These calculated values have been blurred a little, so none is exact

m-HfO2, F(i)–Sc(Hf) complex by approximate DFT-HSE06 (remark: the host may rearrange around Sc_Hf–F_i(-1); Sc_Hf–F_i can rearrange into a lower defect) → charge-state transition level (2−/−) under the CBM 4.03 eV